In2SbP (P-4m2), P and Sb on each other's sites, charge: 0 by ML-r2SCAN+rVV10 → energy to exchange two nearby atoms -0.18 eV
Ba1 Ca1 O6 Sn2 (Pmn2_1), calcium–barium anti-site defect pair, charge: 0 by ML-r2SCAN meta-GGA → energy to exchange two nearby atoms 0.15 eV
La2Zn5In3 (Ibam), Zn and In on each other's sites, charge: 0 by ML-r2SCAN meta-GGA → energy to exchange two nearby atoms 0.09 eV
Cd1 O5 V2 (Cmcm), cadmium–vanadium anti-site defect pair, charge: 0 by ML-r2SCAN+U → energy to exchange two nearby atoms 1.52 eV
Ga1 Pd1 (Pnma), gallium–palladium anti-site defect pair, charge: 0 by ML-r2SCAN meta-GGA → energy to exchange two nearby atoms 1.84 eV
Ba3 Te7 Th1 (Imm2), thorium–barium anti-site defect pair, charge: 0 by ML-r2SCAN+rVV10 → energy to exchange two nearby atoms 0.56 eV
In3AlSb4 (P-43m), Al and In on each other's sites, charge: 0 by ML-r2SCAN+rVV10 → energy to exchange two nearby atoms -0.05 eV
Hf4PdC3 (P63/mmc), C and Hf on each other's sites, charge: 0 by ML-r2SCAN meta-GGA → energy to exchange two nearby atoms 11.03 eV
P3 S1 Ti4 (P-3m1), phosphorus–titanium anti-site defect pair, charge: 0 by ML-r2SCAN meta-GGA → energy to exchange two nearby atoms 6.10 eV
niobium trialuminide (NbAl3) (Pmmn), niobium–aluminum anti-site defect pair, charge: 0 by ML-r2SCAN meta-GGA → energy to exchange two nearby atoms 3.10 eV
Al1 Ga1 P2 (P-4m2), gallium–aluminum anti-site defect pair, charge: 0 by ML-r2SCAN meta-GGA → energy to exchange two nearby atoms -0.05 eV
FeSb (P6/mmm), Fe and Sb on each other's sites, charge: 0 by ML-r2SCAN meta-GGA → energy to exchange two nearby atoms 3.71 eV
La1 Na1 Pb2 S4 (P-1), lead–sodium anti-site defect pair, charge: 0 by ML-r2SCAN+rVV10 → energy to exchange two nearby atoms 0.20 eV
Hf4 N4 Ta1 (R-3m), tantalum–hafnium anti-site defect pair, charge: 0 by ML-r2SCAN meta-GGA → energy to exchange two nearby atoms 0.17 eV
Fe1 Ga1 Mg1 O4 (Imma), iron–magnesium anti-site defect pair, charge: 0 by ML-r2SCAN meta-GGA → energy to exchange two nearby atoms 0.50 eV
Mn5Ga2Si (Cmcm), Mn and Ga on each other's sites, charge: 0 by ML-r2SCAN meta-GGA → energy to exchange two nearby atoms 0.82 eV
Al2 As2 Ca1 (R-3m), calcium–arsenic anti-site defect pair, charge: 0 by ML-r2SCAN+rVV10 → energy to exchange two nearby atoms 5.30 eV
In4 Zr5 (P6_3/mcm), indium–zirconium anti-site defect pair, charge: 0 by ML-r2SCAN meta-GGA → energy to exchange two nearby atoms 1.33 eV
Mo3Sc (P42/n), Mo and Sc on each other's sites, charge: 0 by ML-r2SCAN meta-GGA → energy to exchange two nearby atoms 1.46 eV
Bi1 Zn1 (P6_3/mmc), zinc–bismuth anti-site defect pair, charge: 0 by ML-r2SCAN meta-GGA → energy to exchange two nearby atoms 1.40 eV
YMgPt (P-62m), Mg and Y on each other's sites, charge: 0 by ML-r2SCAN meta-GGA → energy to exchange two nearby atoms 0.91 eV
TlEuSe2 (R-3m), Eu and Tl on each other's sites, charge: 0 by ML-r2SCAN+rVV10 → energy to exchange two nearby atoms 0.14 eV
In1 Mo3 (Pm-3n), indium–molybdenum anti-site defect pair, charge: 0 by ML-r2SCAN meta-GGA → energy to exchange two nearby atoms 2.36 eV
S2 Sc1 Si2 Zr3 (P-4), zirconium–scandium anti-site defect pair, charge: 0 by ML-r2SCAN meta-GGA → energy to exchange two nearby atoms 0.05 eV